1. P6₃/mmc NiAs(10-10) on a F-43m InAs(110) substrate: ML-r2SCAN+rVV10 with HSE06 band edges (remark: this method failed a lab check) electron barrier -0.32 eV
2. Im-3m Li(100) on a Pnma CaTiO₃(100) substrate: ML-r2SCAN+rVV10 with HSE06 band edges (remark: this method failed a lab check) electron barrier 0.15 eV
3. P63/mcm Ti5Si3(10-10) on Fm-3m CaF2(111): ML-r2SCAN+rVV10 with HSE06 band edges (remark: this method failed a lab check) electron barrier 1.98 eV
4. P-3m1 PtSe₂(0001) on a Fm-3m PbS(111) substrate: ML-r2SCAN+rVV10 with HSE06 band edges (remark: this method failed a lab check) electron barrier 0.60 eV
5. C2/m CuAl(11-2) on R3m InGaZnO4(11-20): ML-r2SCAN+rVV10 with HSE06 band edges (remark: this method failed a lab check) electron barrier -0.09 eV
6. R-3 Pd₂₀Te₇(01-12) on a Fm-3m MgO(100) substrate: ML-r2SCAN+rVV10 with HSE06 band edges (remark: this method failed a lab check) electron barrier 3.99 eV
7. Pnnm Ti2Se(100) on P-4m2 InGaSb2(100) [zincblende (110)]: ML-r2SCAN+rVV10 with HSE06 band edges (remark: this method failed a lab check) electron barrier -0.04 eV
8. Im-3m W(111) on a P-62m CaAgAs(10-10) substrate: ML-r2SCAN+rVV10 with HSE06 band edges (remark: this method failed a lab check) electron barrier -0.06 eV
9. P6₃/mmc Nb₄AlC₃(0001) on a P6₃/mmc SrIn₂P₂(0001) substrate: ML-r2SCAN+rVV10 with HSE06 band edges (remark: this method failed a lab check) electron barrier 0.94 eV
10. Fm-3m ScS(100) on an I-43d Bi₄Si₃O₁₂(110) substrate: ML-r2SCAN+rVV10 with HSE06 band edges (remark: this method failed a lab check) electron barrier 1.63 eV
11. Fm-3m Ir₂P(111) on a Fm-3m NiO(100) substrate: ML-r2SCAN+rVV10 with HSE06 band edges (remark: this method failed a lab check) electron barrier 2.79 eV
12. Fm-3m Co₂MnSi(111) on a P-3m1 SrMg₂Bi₂(0001) substrate: ML-r2SCAN+rVV10 with HSE06 band edges (remark: this method failed a lab check) electron barrier 0.33 eV
13. P6₃/mmc RhTe(10-10) on a F-43m AlP(110) substrate: ML-r2SCAN+rVV10 with HSE06 band edges (remark: this method failed a lab check) electron barrier 0.81 eV
14. P4/mmm FePd(001) on a P-43m Cu₃NbSe₄(100) substrate: ML-r2SCAN+rVV10 with HSE06 band edges (remark: this method failed a lab check) electron barrier 0.80 eV
15. Fm-3m Ag(110) on a Fm-3m PbF₂(110) substrate, coincidence cell 4: ML-r2SCAN+rVV10 with HSE06 band edges (remark: this method failed a lab check) electron barrier 1.77 eV
16. I4/mmm MoSi₂(001) on a F-43m ZnS(110) substrate: ML-r2SCAN+rVV10 with HSE06 band edges (remark: this method failed a lab check) electron barrier 1.39 eV